# Neural-network predictions for possibly hypothetical materials (not calculations)

When Cu3Au(111) on Ti-ended Ti3SiC2(0001) (312 MAX structure) is calculated with ML-r²SCAN+rVV10 (remark: this method failed a lab check), the interfacial cleavage energy is 4.11 J m⁻².
When the interface between Au(111) and MgSiN₂(010) is calculated with ML-r²SCAN+rVV10 (remark: this method failed a lab check), the interfacial cleavage energy is 1.15 J m⁻².
We ran ML-r²SCAN+rVV10 on the interface between Ta(110) and WB(110) (remark: this method failed a lab check) and found that its interfacial cleavage energy is 4.91 J m⁻².
We ran ML-r²SCAN+rVV10 on the interface between TiAl(101) and AlN(112̄0) (remark: this method failed a lab check) and found that its interfacial cleavage energy is 2.26 J m⁻².
When the interface between Sb(0001) and ZnF₂(110) is calculated with ML-r²SCAN+rVV10 (remark: this method failed a lab check), the interfacial cleavage energy is 0.32 J m⁻².
We ran ML-r²SCAN+rVV10 on the interface between Ga(010) and Ti-ended Ti₅Si₃(0001) (remark: this method failed a lab check) and found that its interfacial cleavage energy is 2.73 J m⁻².
We ran ML-r²SCAN+rVV10 on the interface between K(110) and MoN(101̄0) (remark: this method failed a lab check) and found that its interfacial cleavage energy is 1.05 J m⁻².
When the interface between NiAl(110) and Sr-ended SrZrO₃(101) is calculated with ML-r²SCAN+rVV10 (remark: this method failed a lab check), the interfacial cleavage energy is 1.32 J m⁻².
We ran ML-r²SCAN+rVV10 on the interface between Pb(111) and B-ended TiB₂(0001) (remark: this method failed a lab check) and found that its interfacial cleavage energy is 2.09 J m⁻².
When the interface between Ta(110) and Ni₂B(101) is calculated with ML-r²SCAN+rVV10 (remark: this method failed a lab check), the interfacial cleavage energy is 5.20 J m⁻².
When the interface between Co(0001) and BeAl₂O₄(100) is calculated with ML-r²SCAN+rVV10 (remark: this method failed a lab check), the interfacial cleavage energy is 1.71 J m⁻².
We ran ML-r²SCAN+rVV10 on the interface between Cu(001) and β-gallia-type Ga₂O₃(100) (remark: this method failed a lab check) and found that its interfacial cleavage energy is 0.88 J m⁻².
We ran ML-r²SCAN+rVV10 on the interface between Re(0001) and YAlO₃(100) (remark: this method failed a lab check) and found that its interfacial cleavage energy is 1.56 J m⁻².
When the interface between TiN(001) and ReB₂(112̄0) is calculated with ML-r²SCAN+rVV10 (remark: this method failed a lab check), the interfacial cleavage energy is 2.79 J m⁻².
We ran ML-r²SCAN+rVV10 on the interface between Re(0001) and Si₂N₂O(110) (remark: this method failed a lab check) and found that its interfacial cleavage energy is 2.16 J m⁻².
We ran ML-r²SCAN+rVV10 on the interface between V(110) and diamond-type C(110) (remark: this method failed a lab check) and found that its interfacial cleavage energy is 6.10 J m⁻².